ML-DFT-HSE06 gives a strontium vacancy in BeSr6Si6O18 [P1, no. 1] (remark: further charges may be stable) a (-1/0) thermodynamic transition level above the valence band edge of 0.94 eV.